{"formula": "Pt", "sg": "Fm-3m", "case": "dilute Co solute", "xc": "ML-r²SCAN", "ΔH_sol (elemental solute reference) [eV]": -0.6}
{"formula": "two-layer Au2S slab", "xc": "ML-r²SCAN+rVV10", "remark": "this method failed a lab check", "W_sep [J m⁻²]": 0.36}
{"formula": "Na8Cu5O10", "sg": "#8", "xc": "ML-r²SCAN+U+rVV10", "ΔH_f [eV atom⁻¹]": -1.2}
{"formula": "KAg2CuTe2", "sg": "#12", "xc": "ML-r²SCAN+rVV10", "ΔH_f [eV atom⁻¹]": -0.4}